| Formula | Theory | Remark | Result |
|---|---|---|---|
| Cd0.25Mg0.75S0.875Se0.125/GaAs on GaAs(001) | ML-HSE06 + SOC | this method failed a lab check | barrier height for electrons going from Cd₀.₂₅Mg₀.₇₅S₀.₈₇₅Se₀.₁₂₅ to GaAs -0.16 eV |
| InₓGa₁₋ₓP (x = 0.8125)/InP heterostructure on a (001) GaAs substrate | ML-HSE06 + SOC | this method failed a lab check | barrier height for electrons going from In₀.₈₁₂₅Ga₀.₁₈₇₅P to InP -0.07 eV |
| AlAs₁₋ₓSbₓ (x = 0.875)/InₓAl₁₋ₓP (x = 0.5) heterostructure on a (001) AlAs substrate | ML-HSE06 + SOC | this method failed a lab check | barrier height for electrons going from AlAs₀.₁₂₅Sb₀.₈₇₅ to In₀.₅Al₀.₅P 0.13 eV |
| Si0.21875Ge0.78125/Si0.125Ge0.875 on Si0.5Ge0.5(001) | ML-HSE06 + SOC | this method failed a lab check | barrier height for electrons going from Si₀.₂₁₈₇₅Ge₀.₇₈₁₂₅ to Si₀.₁₂₅Ge₀.₈₇₅ 0.04 eV |
| AlₓGa₁₋ₓAs (x = 0.3125)/ZnₓMg₁₋ₓSe (x = 0.1875) heterostructure on a (001) ZnTe substrate | ML-HSE06 + SOC | this method failed a lab check | barrier height for electrons going from Al₀.₃₁₂₅Ga₀.₆₈₇₅As to Zn₀.₁₈₇₅Mg₀.₈₁₂₅Se 0.53 eV |
| GaAs₁₋ₓSbₓ (x = 0.6875)/InₓAl₁₋ₓAs (x = 0.875) heterostructure on a (001) AlAs₀.₀₆₂₅Sb₀.₉₃₇₅ substrate | ML-HSE06 + SOC | this method failed a lab check | barrier height for electrons going from GaAs₀.₃₁₂₅Sb₀.₆₈₇₅ to In₀.₈₇₅Al₀.₁₂₅As -0.35 eV |
| GaAs0.125P0.625Sb0.25/In0.4375Ga0.5625P on AlP0.75Sb0.25(001) | ML-HSE06 + SOC | this method failed a lab check | barrier height for electrons going from GaAs₀.₁₂₅P₀.₆₂₅Sb₀.₂₅ to In₀.₄₃₇₅Ga₀.₅₆₂₅P -0.12 eV |
| In0.25Al0.75N/Al0.5625Ga0.4375N on GaN(10−10) | ML-HSE06 + SOC | this method failed a lab check | barrier height for electrons going from In₀.₂₅Al₀.₇₅N to Al₀.₅₆₂₅Ga₀.₄₃₇₅N 0.52 eV |
| Al0.6875Ga0.3125As/MgS on GaAs(110) | ML-HSE06 + SOC | this method failed a lab check | barrier height for electrons going from Al₀.₆₈₇₅Ga₀.₃₁₂₅As to MgS 0.10 eV |
| InAs/Al₀.₈₁₂₅Ga₀.₁₈₇₅As₀.₈₁₂₅P₀.₁₈₇₅ heterostructure on a (001) GaAs substrate | ML-HSE06 + SOC | this method failed a lab check | barrier height for electrons going from InAs to Al₀.₈₁₂₅Ga₀.₁₈₇₅As₀.₈₁₂₅P₀.₁₈₇₅ 0.77 eV |
| In0.1875Ga0.8125P/AlAs0.3125P0.6875 on GaP(001) | ML-HSE06 + SOC | this method failed a lab check | barrier height for electrons going from In₀.₁₈₇₅Ga₀.₈₁₂₅P to AlAs₀.₃₁₂₅P₀.₆₈₇₅ -0.53 eV |
| InₓGa₁₋ₓAs (x = 0.5)/Hg₀.₆₈₇₅Mg₀.₃₁₂₅S₀.₆₈₇₅Se₀.₃₁₂₅ heterostructure on a (001) InP substrate | ML-HSE06 + SOC | this method failed a lab check | barrier height for electrons going from In₀.₅Ga₀.₅As to Hg₀.₆₈₇₅Mg₀.₃₁₂₅S₀.₆₈₇₅Se₀.₃₁₂₅ -0.33 eV |
| ZnO/AlₓGa₁₋ₓN (x = 0.625) heterostructure on a (101̄0) GaN substrate | ML-HSE06 + SOC | this method failed a lab check | barrier height for electrons going from ZnO to Al₀.₆₂₅Ga₀.₃₇₅N 1.01 eV |
| Si₀.₇₅Ge₀.₁₈₇₅Sn₀.₀₆₂₅/Si₁₋ₓGeₓ (x = 0.5) heterostructure on a (001) Si₀.₅Ge₀.₅ substrate | ML-HSE06 + SOC | this method failed a lab check | barrier height for electrons going from Si₀.₇₅Ge₀.₁₈₇₅Sn₀.₀₆₂₅ to Si₀.₅Ge₀.₅ 0.15 eV |
| ZnSe0.6875Te0.3125/AlP on GaAs(001) | ML-HSE06 + SOC | this method failed a lab check | barrier height for electrons going from ZnSe₀.₆₈₇₅Te₀.₃₁₂₅ to AlP -0.42 eV |
| InₓAl₁₋ₓAs (x = 0.625)/AlₓGa₁₋ₓAs (x = 0.6875) heterostructure on a (001) GaP₀.₃₇₅Sb₀.₆₂₅ substrate | ML-HSE06 + SOC | this method failed a lab check | barrier height for electrons going from In₀.₆₂₅Al₀.₃₇₅As to Al₀.₆₈₇₅Ga₀.₃₁₂₅As 0.37 eV |
| InAs/In0.6875Ga0.3125As0.75Sb0.25 on Al0.8125Ga0.1875Sb(001) | ML-HSE06 + SOC | this method failed a lab check | barrier height for electrons going from InAs to In₀.₆₈₇₅Ga₀.₃₁₂₅As₀.₇₅Sb₀.₂₅ 0.09 eV |
| In0.5625Ga0.4375As/Ge on GaAs(001) | ML-HSE06 + SOC | this method failed a lab check | barrier height for electrons going from In₀.₅₆₂₅Ga₀.₄₃₇₅As to Ge 0.37 eV |
| In₀.₁₂₅Ga₀.₈₇₅As₀.₈₁₂₅P₀.₁₈₇₅/Al₀.₀₆₂₅Ga₀.₉₃₇₅As₀.₇₅P₀.₂₅ heterostructure on a (001) GaAs substrate | ML-HSE06 + SOC | this method failed a lab check | barrier height for electrons going from In₀.₁₂₅Ga₀.₈₇₅As₀.₈₁₂₅P₀.₁₈₇₅ to Al₀.₀₆₂₅Ga₀.₉₃₇₅As₀.₇₅P₀.₂₅ 0.20 eV |
| InₓAl₁₋ₓP (x = 0.875)/ZnSe₁₋ₓTeₓ (x = 0.625) heterostructure on a (110) InP substrate | ML-HSE06 + SOC | this method failed a lab check | barrier height for electrons going from In₀.₈₇₅Al₀.₁₂₅P to ZnSe₀.₃₇₅Te₀.₆₂₅ 0.54 eV |
| InₓAl₁₋ₓAs (x = 0.5625)/InₓAl₁₋ₓAs (x = 0.375) heterostructure on a (001) InP substrate | ML-HSE06 + SOC | this method failed a lab check | barrier height for electrons going from In₀.₅₆₂₅Al₀.₄₃₇₅As to In₀.₃₇₅Al₀.₆₂₅As 0.26 eV |
| In₀.₂₅Ga₀.₇₅As₀.₃₁₂₅Sb₀.₆₈₇₅/InAs₁₋ₓPₓ (x = 0.9375) heterostructure on a (001) InAs substrate | ML-HSE06 + SOC | this method failed a lab check | barrier height for electrons going from In₀.₂₅Ga₀.₇₅As₀.₃₁₂₅Sb₀.₆₈₇₅ to InAs₀.₀₆₂₅P₀.₉₃₇₅ -0.07 eV |
| CdₓMg₁₋ₓSe (x = 0.75)/MgSe heterostructure on a (001) In₀.₈₁₂₅Al₀.₁₈₇₅As substrate | ML-HSE06 + SOC | this method failed a lab check | barrier height for electrons going from Cd₀.₇₅Mg₀.₂₅Se to MgSe 1.01 eV |
| In₀.₂₅Al₀.₃₇₅Ga₀.₃₇₅As/InₓGa₁₋ₓAs (x = 0.4375) heterostructure on a (110) InP substrate | ML-HSE06 + SOC | this method failed a lab check | barrier height for electrons going from In₀.₂₅Al₀.₃₇₅Ga₀.₃₇₅As to In₀.₄₃₇₅Ga₀.₅₆₂₅As -0.35 eV |
| In₀.₁₈₇₅Ga₀.₈₁₂₅As₀.₆₈₇₅Sb₀.₃₁₂₅/In₀.₁₈₇₅Al₀.₈₁₂₅As₀.₅Sb₀.₅ heterostructure on a (001) InP substrate | ML-HSE06 + SOC | this method failed a lab check | barrier height for electrons going from In₀.₁₈₇₅Ga₀.₈₁₂₅As₀.₆₈₇₅Sb₀.₃₁₂₅ to In₀.₁₈₇₅Al₀.₈₁₂₅As₀.₅Sb₀.₅ 0.70 eV |
| AlAs₁₋ₓSbₓ (x = 0.25)/InₓGa₁₋ₓAs (x = 0.125) heterostructure on a (001) In₀.₃₇₅Al₀.₆₂₅As substrate | ML-HSE06 + SOC | this method failed a lab check | barrier height for electrons going from AlAs₀.₇₅Sb₀.₂₅ to In₀.₁₂₅Ga₀.₈₇₅As -0.52 eV |
| HgₓZn₁₋ₓS (x = 0.3125)/Si heterostructure on a (110) Ge substrate | ML-HSE06 + SOC | this method failed a lab check | barrier height for electrons going from Hg₀.₃₁₂₅Zn₀.₆₈₇₅S to Si 0.22 eV |
| In₀.₅₆₂₅Al₀.₄₃₇₅As₀.₁₂₅P₀.₈₇₅/Al₀.₁₂₅Ga₀.₈₇₅As₀.₂₅P₀.₅Sb₀.₂₅ heterostructure on a (110) Al₀.₇₅Ga₀.₂₅As substrate | ML-HSE06 + SOC | this method failed a lab check | barrier height for electrons going from In₀.₅₆₂₅Al₀.₄₃₇₅As₀.₁₂₅P₀.₈₇₅ to Al₀.₁₂₅Ga₀.₈₇₅As₀.₂₅P₀.₅Sb₀.₂₅ 0.17 eV |
| GaAs₁₋ₓSbₓ (x = 0.5)/ZnTe heterostructure on a (001) CdSe substrate | ML-HSE06 + SOC | this method failed a lab check | barrier height for electrons going from GaAs₀.₅Sb₀.₅ to ZnTe 1.00 eV |
| InₓGa₁₋ₓP (x = 0.3125)/AlAs heterostructure on a (001) In₀.₁₈₇₅Ga₀.₈₁₂₅P substrate | ML-HSE06 + SOC | this method failed a lab check | barrier height for electrons going from In₀.₃₁₂₅Ga₀.₆₈₇₅P to AlAs -0.40 eV |
| ZnO/AlₓGa₁₋ₓN (x = 0.0625) heterostructure on a (101̄0) Al₀.₇₅Ga₀.₂₅N substrate | ML-HSE06 + SOC | this method failed a lab check | barrier height for electrons going from ZnO to Al₀.₀₆₂₅Ga₀.₉₃₇₅N 0.49 eV |
| In₀.₃₁₂₅Ga₀.₆₈₇₅As₀.₅₆₂₅Sb₀.₄₃₇₅/InₓAl₁₋ₓP (x = 0.625) heterostructure on a (001) AlP₀.₆₈₇₅Sb₀.₃₁₂₅ substrate | ML-HSE06 + SOC | this method failed a lab check | barrier height for electrons going from In₀.₃₁₂₅Ga₀.₆₈₇₅As₀.₅₆₂₅Sb₀.₄₃₇₅ to In₀.₆₂₅Al₀.₃₇₅P 0.40 eV |